# Properties predicted by machine learning for real and hypothetical materials

We ran ML-r²SCAN+rVV10 and r²SCAN on Ba$_{3}$PN (#194) and found that its effective mass of the hole polaron is 0.49 mₑ.
When Ba$_{3}$ZrSnO$_{6}$ (barium zirconium tin oxide) (#2) is calculated with ML-DFT (r2SCAN), the effective mass of the hole polaron is 2.50 mₑ.
When Sr$_{2}$Ga$_{6}$SiTe$_{2}$Se$_{9}$ (#14) is calculated with ML-r²SCAN+rVV10 and r²SCAN, the effective mass of the hole polaron is 1.59 mₑ.
When Ca$_{12}$Sb$_{4}$P$_{3}$N (#194) is calculated with ML-r²SCAN+rVV10 and r²SCAN, the effective mass of the hole polaron is 0.354 mₑ.